In place of calculations or measurements, all entries below give a machine-learned model's estimate of what the named method would yield. Some random noise has been added.

The pair binding energy (neutral charge states, negative if unbound) that surrogate HSE06 assigns to a pair of adjacent defects in SiGe comprising substitutional Ag on the Si site and P on the Si sublattice is 1.5 eV.
Method: surrogate HSE06; property: vacancy-dopant cluster binding energy (amount by which the neutral cluster lies below all its isolated neutral parts); structure: a single In2CV defect in germanium; value: about 2.2 eV.
We report the surrogate HSE06 pair stabilization energy (energy saved by combining two neutral defects into a neutral complex) for B at a site normally held by Si next to one Ga atom in place of a host Si atom in Si (Fd-3m) as 0.20 eV.
Surrogate HSE06 | S at a site normally held by Si in the first coordination shell of Cu at an interstitial site in SiGe, ordered as zinc blende (the real alloy is random) | pair binding energy (energy of the isolated neutral defects minus that of the neutral pair) | 0.8 eV
We consider the Na_Ge substitutional defect paired with the W interstitial at nearest-neighbour distance in Ge (remark: all defects neutral), for which the surrogate HSE06 pair binding energy is 2.42 eV.
The entry for one F atom in place of a host Ge atom and Ti on a host lattice site in adjacent positions in the Ge (Fd-3m) lattice (remark: all defects neutral) records the surrogate HSE06 pair binding energy as 2.53 eV.
The incremental interstitial binding energy obtained with surrogate HSE06 for the Cr_i defect attached to the P4V cluster in germanium (remark: all defects neutral) is 3.60 eV.
Going by surrogate HSE06, the binding energy for an interstitial Ru atom with substitutional vanadium on the Si site as its nearest neighbour in Si (Fd-3m) (remark: all defects neutral) should be 1.9 eV.
In surrogate HSE06, the binding energy (energy released when two neutral defects form a neutral pair) associated with Au substituting for Si with a single Co interstitial as its nearest neighbour in Si (Fd-3m) is about 1.20 eV.
Here the total association energy (energy released when the vacancy and all dopants come together, all species neutral) for a vacant site bordered by one Ge and one Sn in substitutional positions in silicon is given by surrogate HSE06 as 2.13 eV.
Modelling a complex of a single Ti interstitial and one Ti atom in an interstitial position at nearest-neighbour separation in Ge (remark: all defects neutral) with surrogate HSE06, one finds that the pair binding energy is 1.31 eV.
Based on surrogate HSE06, the neutral-pair binding energy (positive when the pair is more stable than its separate neutral parts) for Sn on a host lattice site and an extra Fe atom between lattice sites side by side in Ge (Fd-3m) is estimated at about 0.14 eV.
